Task: estimate the ML-r2SCAN+rVV10 result for SrMg(110) deposited on Sr3P2O8(01-12) (remark: this method failed a lab check).
Answer: W_sep 0.76 J/m2

Task: estimate the ML-r2SCAN+rVV10 result for CdCl2(0001) deposited on Si(100), coincidence cell 2 (remark: this method failed a lab check).
Answer: W_sep 0.23 J/m2

Q: What does ML-r2SCAN+rVV10 give for LaMg2(100) deposited on rhombohedral BaTiO3(11-20) (remark: this method failed a lab check)?
A: The W_sep is 1.89 J/m2.

Q: What does ML-r2SCAN+rVV10 give for CrB(010) deposited on PtS2(0001) (remark: this method failed a lab check)?
A: The W_sep is 2.42 J/m2.